Machine-learning estimates, not calculations

| crystal | theory | remark | result |
|---|---|---|---|
| CuAu(101) on B-ended YB2(0001) (aluminium diboride structure) | ML-estimated r²SCAN+rVV10 | this method has passed no lab check, and failed one on pairs that react | reversible work per unit area to separate the interface into two free surfaces 3.7 J m⁻² |
| tetragonal Co₂B(101)/tetragonal W₅Si₃(110) stack | ML-estimated r²SCAN+rVV10 | - | work per unit area to separate the interface into two free surfaces 5 J m⁻² |
| P2/c InNbO4(010) on Pnnm FeAs2(010) | ML-estimated r²SCAN+rVV10 | - | work per unit area to separate the interface into two free surfaces 0.7 J m⁻² |
| hexagonal NiSb(101̄1)/trigonal CaCd₂Sb₂(101̄1) stack | ML-estimated r²SCAN+rVV10 | this method failed a lab check: work of separation | work per unit area to separate the interface into two free surfaces 1.3 J m⁻² |
| orthorhombic VB(010)/rhombohedral BaSnF₆(112̄0) stack | ML-estimated r²SCAN+rVV10 | this method failed a lab check: work of separation | work per unit area to separate the interface into two free surfaces 2 J m⁻² |
| Pm-3m MgPd(111) on Pm-3m ZrIr3(100) | ML-estimated r²SCAN+rVV10 | - | work per unit area to separate the interface into two free surfaces 3.8 J m⁻² |
| orthorhombic OsAs₂(101)/tetragonal Cu₂ZnSiTe₄(001) stack | ML-estimated r²SCAN+rVV10 | - | work per unit area to separate the interface into two free surfaces 1.1 J m⁻² |
| anti-anatase-structured Mo₂N(001) covered by Zr(0001) | ML-estimated r²SCAN+rVV10 | this method has passed no lab check, and failed one on pairs that react | reversible work per unit area to separate the interface into two free surfaces 4.3 J m⁻² |